Compound; Symmetry; Method; Result
Co2PtZr5; No. 140; ML-r²SCAN, quasi-harmonic to first order; r²SCAN orientation-averaged coefficient of linear thermal expansion at 300 K 9.4 ppm/K
Ni3RhY4; No. 107; ML-DFT (r2SCAN); orientation-averaged linear expansion coefficient α(300 K) 11.8 ppm/K
Ca2O6Rb2U; No. 12; ML-r²SCAN, quasi-harmonic to first order; r²SCAN orientation-averaged coefficient of linear thermal expansion at 300 K 14.7 ppm/K
orthorhombic GaNdO3; -; ML-r²SCAN, quasi-harmonic to first order; r²SCAN orientation-averaged coefficient of linear thermal expansion at 300 K 8.3 ppm/K
Cr3Si2; No. 12; ML-r²SCAN, quasi-harmonic to first order; r²SCAN orientation-averaged coefficient of linear thermal expansion at 300 K 10.8 ppm/K
NV; No. 187; ML-r²SCAN, quasi-harmonic to first order; r²SCAN orientation-averaged coefficient of linear thermal expansion at 300 K 4.7 ppm/K
AgAsPr2Se2; No. 166; ML-r²SCAN+rVV10, quasi-harmonic to first order; r²SCAN orientation-averaged coefficient of linear thermal expansion at 300 K 12.5 ppm/K
GeNNb2; No. 194; ML-r²SCAN, quasi-harmonic to first order; r²SCAN orientation-averaged coefficient of linear thermal expansion at 300 K 8.0 ppm/K
Ba4Ca2Pt6S3Si3; No. 186; ML-r²SCAN+rVV10; orientation-averaged linear expansion coefficient α(300 K) 11.4 ppm/K
O4SrW; No. 36; ML-r²SCAN, quasi-harmonic to first order; r²SCAN orientation-averaged coefficient of linear thermal expansion at 300 K 10.7 ppm/K
ordered ScHf0.75Zr0.25; No. 12; ML-r²SCAN, quasi-harmonic to first order; r²SCAN orientation-averaged coefficient of linear thermal expansion at 300 K 8.5 ppm/K
MgNdO6SrTa; No. 7; ML-r²SCAN, quasi-harmonic to first order; r²SCAN orientation-averaged coefficient of linear thermal expansion at 300 K 8.9 ppm/K
In2MgO4; No. 148; ML-r²SCAN, quasi-harmonic to first order; r²SCAN orientation-averaged coefficient of linear thermal expansion at 300 K 1.9 ppm/K
Ba5Ca3Ho7Ir7; No. 99; ML-r²SCAN, quasi-harmonic to first order; r²SCAN orientation-averaged coefficient of linear thermal expansion at 300 K 12.2 ppm/K
Ba7S5Se5Y2; No. 115; ML-r²SCAN+rVV10; orientation-averaged linear expansion coefficient α(300 K) 11.9 ppm/K
MgZn4S5; Cmc21; ML-DFT (r2SCAN); orientation-averaged linear expansion coefficient α(300 K) 6.6 ppm/K